Surrogate-model predictions

[ML-predicted HSE06] h-BN, arsenic on the nitrogen site paired with carbon substituting for nitrogen: binding energy (Fermi level at the conduction band's bottom) = 0.03 eV
[estimated HSE06] polar orthorhombic HfO2 (Pca21), niobium in place of one hafnium atom next to zirconium at a hafnium site: binding energy for E_F pinned at mid-gap = 0.01 eV
[ML-predicted r2SCAN] 3C-SiC, Lu interstitial [+3]: energy barrier for diffusion (excluding formation) = 2.28 eV
[ML-HSE06] θ-Al2O3, substitutional Cl on the O site as a nearest neighbour of substitutional F on the O site: pair binding energy at total charge 0 = 1.4 eV
[ML-predicted r2SCAN] Si (Fd-3m), Al migration by the interstitial mechanism, diamond-cubic, charge 0: diffusion barrier = 1.28 eV
[estimated r2SCAN] GaP (F-43m), interstitial Sb atom, q = 0, zinc-blende: energy barrier for diffusion (excluding formation) = 0.73 eV
[estimated HSE06] germanium, interstitial Mn in the +1 charge state: diffusion barrier = 0.39 eV
[ML-predicted HSE06] zinc-blende CdTe (F-43m), Ga_Cd-Zr_Cd pair: fixed-charge binding energy (q = +1) = 0.11 eV
[ML-HSE06] crystalline InGaZnO4, with Ga and Zn ordered in rows, P-on-O substitution paired with a single Ca atom replacing Ga at nearest-neighbour distance: energy lowering upon pairing, Ca_Ga(0) + P_O(+5) → Ca_Ga–P_O(+5) = 2.39 eV
[ML-predicted HSE06] C (Fd-3m), nearest-neighbor pair of Sb in place of one C atom and substitutional Al on the C sublattice: energy gain upon Al_C(-1) + Sb_C(+1) → Al_C–Sb_C(0) = -0.34 eV
[ML-predicted r2SCAN] ZnO, N interstitial carrying total charge +3, wurtzite: hopping barrier for long-range diffusion = 1.33 eV
[estimated r2SCAN] InP, +1 state of interstitially diffusing K, zinc-blende: migration barrier = 1.16 eV
[estimated HSE06] zinc-blende GaAs, 1NN complex of Li at an interstitial site with Ba substituting for Ga (remark: shallow levels aren't counted): ε(+1/0) referenced to the valence band edge = 0.1 eV
[ML-predicted HSE06] sphalerite (ZnS), substitutional Ca on the Zn site immediately neighbouring substitutional Hf on the Zn site: neutral binding energy = 0.16 eV
[estimated HSE06] monoclinic ZrO2, B_Zr-W_Zr complex (remark: shallow levels aren't counted): CBM-referenced depth of ε(0/-1) = 1.37 eV
[ML-HSE06] rutile TiO2, nearest-neighbour pair of substitutional Y on the Ti site and the Si_Ti substitutional defect (remark: shallow levels aren't counted): position of the +1/0 level above the VBM = 0.47 eV
[ML-estimated HSE06] 2H-WSe2 (P63/mmc), Ga atom occupying a Se site next to Ta replacing a W atom: binding energy for E_F pinned at the conduction band's bottom = -0.99 eV
[ML-estimated r2SCAN] zinc-blende AlAs, vacancy-mediated Si_As (V_As partner) in the 0 charge state: hopping barrier for long-range diffusion = 2.54 eV
[ML-predicted HSE06] Hf0.5Zr0.5O2 in hafnia's polar orthorhombic form, with Hf and Zr in alternate (001) planes, one As atom in place of a host Hf atom in the first coordination shell of N at an interstitial site (remark: shallow levels aren't counted): E_C − ε(+3/+2) = 3.87 eV
[ML-estimated HSE06] wurtzite GaN (P63mc), Sn on Ga's site next to interstitial Cu: binding energy (positive if they attract) (between neutral defects) = 0.93 eV
[surrogate HSE06] hafnon, HfSiO4, substitutional Ni on the Si site paired with the Sn_Si substitutional defect at nearest-neighbour distance: pair binding energy for a Fermi level at the valence band's top = -0.05 eV
[ML-estimated HSE06] β-Si3N4, P on Si's site next to Sr on Si's site: complex binding energy, P_Si(-1) + Sr_Si(-2) → P_Si–Sr_Si(-3) = -0.02 eV
[ML-predicted HSE06] zinc-blende SiGe (F-43m), first-neighbour pair formed by a single C atom replacing Ge and one C atom in an interstitial position, an ordered alloy (remark: shallow levels aren't counted): +1/0 thermodynamic level below the CBM = 1.06 eV
[surrogate HSE06] zinc-blende ZnSe, Hf_Zn substitution next to antimony in place of one zinc atom: association energy for Hf_Zn(+1) + Sb_Zn(-1) → Hf_Zn–Sb_Zn(0) = 0.75 eV